Surrogate-model predictions

When the Br-Mg pair (Br$_{O}$–Mg$_{Hf}$) in monoclinic hafnium oxide in No. 14 is calculated with ML-predicted HSE06 hybrid DFT (remark: shallow levels aren't counted), the (+/−) thermodynamic transition level above the valence band edge is 1.48 eV.
We ran ML-predicted HSE06 hybrid DFT on the Ta-Ti pair (Ta$_{Hf}$–Ti$_{Hf}$) in ordered Hf$_{0.5}$Zr$_{0.5}$O$_{2}$ in No. 7 (atomically ordered alloy) (remark: shallow levels aren't counted) and found that its (4−/5−) thermodynamic transition level above the valence band edge is 5.53 eV.
When the O-Zn pair (O$_{C}$–Zn$_{C}$) in 4H-silicon carbide is calculated with estimated HSE06 hybrid DFT (remark: shallow levels aren't counted), the (0/2−) thermodynamic transition level above the valence band edge is 2.87 eV.
When the Zr-K pair (Zr$_{Al}$–K$_{i}$) in AlN (aluminum nitride) is calculated with ML-estimated HSE06 hybrid DFT (remark: shallow levels aren't counted), the (+/0) thermodynamic transition level above the valence band edge is 4.45 eV.